compound, functional, interface energy [J/m^2]
SrGe on top of InAs (100), ML-DFT (r2SCAN), -0.50
ScPt3 on top of H-terminated diamond (111), ML-DFT (r2SCAN), 0.65